* K3PS4 (space group Pnma): ML-DFT-HSE06 predicted E_g 3.99 eV
* YHoCd2Ni8 (space group Immm), neutral Ho vacancy, Ho-rich: ML-DFT-r2SCAN formation energy E_f 4.13 eV